Sc3SeBr4I3 [P3m1] / ML-r2SCAN+rVV10 / electron band mass: 2.20 m_e
ScLaSe2S [Pnma] / ML-DFT-HSE06 / estimated electronic band gap: 1.64 eV